Surrogate-model predictions for possibly hypothetical materials (not first-principles results).

[ML-r2SCAN+rVV10 with HSE06 band edges] monolayer HfS2 on Al(111) (remark: this method failed a lab check): barrier height ΦBn = 0.28 eV
[ML-r2SCAN+rVV10 with HSE06 band edges] monolayer MoSi2N4 on TiC(100) (remark: this method failed a lab check): barrier height ΦBn = 0.77 eV
[ML-r2SCAN+rVV10 with HSE06 band edges] monolayer Bi2Te3 on Ti(0001) (remark: this method failed a lab check): barrier height ΦBn = -0.61 eV
[ML-r2SCAN+rVV10 with HSE06 band edges] monolayer Bi2Te3 on Ag(110) (remark: this method failed a lab check): barrier height ΦBn = -0.84 eV
[ML-r2SCAN+rVV10 with HSE06 band edges] tantalum disulfide/single-layer bismuth oxyiodide junction (remark: this method failed a lab check): barrier height ΦBn = 1.22 eV
[ML-r2SCAN+rVV10 with HSE06 band edges] nickel disilicide (111)/single-layer molybdenum diselenide junction (remark: this method failed a lab check): barrier height ΦBn = 0.70 eV
[ML-r2SCAN+rVV10 with HSE06 band edges] zinc(10-10)/single-layer hafnium diselenide junction (remark: this method failed a lab check): barrier height ΦBn = 0.24 eV
[ML-r2SCAN+rVV10 with HSE06 band edges] monolayer Bi2Se3 on Tl(0001) (remark: this method failed a lab check): barrier height ΦBn = -0.89 eV
[ML-r2SCAN+rVV10 with HSE06 band edges] niobium nitride (100)/single-layer MoSSe (S side down) junction (remark: this method failed a lab check): barrier height ΦBn = 0.31 eV
[ML-r2SCAN+rVV10 with HSE06 band edges] antimony(01-12)/single-layer bismuth oxychloride junction (remark: this method failed a lab check): barrier height ΦBn = -0.17 eV
[ML-r2SCAN+rVV10 with HSE06 band edges] monolayer MoSi2N4 on Tl(0001) (remark: this method failed a lab check): barrier height ΦBn = 0.01 eV
[ML-r2SCAN+rVV10 with HSE06 band edges] molybdenum disilicide (110)/single-layer MoSi2N4 junction (remark: this method failed a lab check): barrier height ΦBn = 0.24 eV